Machine-learning estimates for known or invented materials (not simulated directly):

[ML-r²SCAN+rVV10] I41/amd Zr9S2(101) on Fd-3m ZnAl2S4(110) (remark: this method failed a lab check): work of separation = 2.4 J/m²
[ML-r²SCAN+rVV10] face-centered cubic platinum (110)/B1 magnesium oxide (100) (remark: this method failed a lab check): work of separation = 1.2 J/m²
[ML-r²SCAN+rVV10] Fm-3m Co2FeSi(111) on Fd-3m Si(111) (remark: this method failed a lab check): work of separation = 4.0 J/m²
[ML-r²SCAN+rVV10] Pm-3m NiAl(110) on Pnma SrCaSn(001) (remark: this method failed a lab check): work of separation = 1.5 J/m²
[ML-r²SCAN+rVV10] Fd-3m LaPt2(110) on Pnnm FeAs2(010) (remark: this method failed a lab check): work of separation = 2.3 J/m²
[ML-r²SCAN+rVV10] tetragonal trinickel phosphide (101)/cubic ruthenium aluminide (111) (remark: this method failed a lab check): work of separation = 4.6 J/m²
[ML-r²SCAN+rVV10] P63mc PbI2(0001) on F-43m InP(110) (remark: this method failed a lab check): work of separation = 0.2 J/m²
[ML-r²SCAN+rVV10] t-HfO2 (100)/triclinic Bi4O7 (010) (remark: this method failed a lab check): work of separation = 1.3 J/m²
[ML-r²SCAN+rVV10] Fm-3m NbN(100) on Pmn21 TaIrTe4(001) (remark: this method failed a lab check): work of separation = 0.9 J/m²
[ML-r²SCAN+rVV10] tetragonal cadmium tin phosphide (110)/orthorhombic Bi2MoO6 (100) (remark: this method failed a lab check): work of separation = 0.9 J/m²
[ML-r²SCAN+rVV10] 4H silicon carbide (0001)A/cubic MgSe2 (100) (remark: this method failed a lab check): work of separation = 2.3 J/m²
[ML-r²SCAN+rVV10] 3C-Ag (111)/rhombohedral AgScO2 (0001) (remark: this method failed a lab check): work of separation = 1.6 J/m²
[ML-r²SCAN+rVV10] Pa-3 PtAs2(110) on Fm-3m Cs2ZrCl6(110) (remark: this method failed a lab check): work of separation = 0.2 J/m²
[ML-r²SCAN+rVV10] P63/mmc Ta2AlC(0001) on C2/m Y2Si2O7(110) (remark: this method failed a lab check): work of separation = 1.6 J/m²
[ML-r²SCAN+rVV10] monoclinic Pt6Si5 (001)/cubic ZrMo2 (111) (remark: this method failed a lab check): work of separation = 5.0 J/m²
[ML-r²SCAN+rVV10] P63/mmc Mg(10-10) on P63/mmc Sc2O2S(0001) (remark: this method failed a lab check): work of separation = 0.6 J/m²
[ML-r²SCAN+rVV10] trigonal praseodymium oxyselenide (0001)/trigonal InSiTe3 (0001) (remark: this method failed a lab check): work of separation = 0.3 J/m²
[ML-r²SCAN+rVV10] cubic ruthenium diselenide (100)/orthorhombic Ru5Si3 (110) (remark: this method failed a lab check): work of separation = 2.7 J/m²
[ML-r²SCAN+rVV10] rhombohedral bismuth selenide (0001)/orthorhombic Rb2Se3 (110) (remark: this method failed a lab check): work of separation = 0.2 J/m²
[ML-r²SCAN+rVV10] tetragonal AlInP2 (112) [zincblende (110)]/tetragonal PZT 50/50 (110) [perovskite (100)] (remark: this method failed a lab check): work of separation = 1.0 J/m²
[ML-r²SCAN+rVV10] R-3m RbDyS2(0001) on F-43m ZnSe(111)A (remark: this method failed a lab check): work of separation = 0.2 J/m²
[ML-r²SCAN+rVV10] hexagonal tungsten carbide (11-20)/trigonal Ti3O (0001) (remark: this method failed a lab check): work of separation = 5.7 J/m²
[ML-r²SCAN+rVV10] K2NiF4-type Ba2ZrS4 (001)/rhombohedral Ca2PI (0001), coincidence cell 2 (remark: this method failed a lab check): work of separation = 0.2 J/m²
[ML-r²SCAN+rVV10] Fd-3m C(100) on P-3m1 Ho2O2Se(0001) (remark: this method failed a lab check): work of separation = 2.1 J/m²
[ML-r²SCAN+rVV10] Pna21 ZnGeN2(010) on R-3c AlF3(11-20) (remark: this method failed a lab check): work of separation = 1.3 J/m²
[ML-r²SCAN+rVV10] t-ZrO2 (100)/rhombohedral NaErS2 (10-14) (remark: this method failed a lab check): work of separation = 1.3 J/m²
[ML-r²SCAN+rVV10] Pm-3m RuAl(100) on P42/mnm GeO2(100) (remark: this method failed a lab check): work of separation = 2.4 J/m²
[ML-r²SCAN+rVV10] tetragonal zirconium silicon selenide (001)/orthorhombic SrCaSi (100) (remark: this method failed a lab check): work of separation = 0.8 J/m²
[ML-r²SCAN+rVV10] tetragonal lanthanum oxychloride (001)/tetragonal copper indium sulfide (101) (remark: this method failed a lab check): work of separation = 0.3 J/m²
[ML-r²SCAN+rVV10] cubic yttrium hexaboride (111)/cubic silicon (110) (remark: this method failed a lab check): work of separation = 1.9 J/m²
[ML-r²SCAN+rVV10] fcc copper (111)/tetragonal Nb21S8 (100) (remark: this method failed a lab check): work of separation = 2.9 J/m²
[ML-r²SCAN+rVV10] R-3m KLaTe2(11-20) on P63/mmc InSe(0001) (remark: this method failed a lab check): work of separation = 0.2 J/m²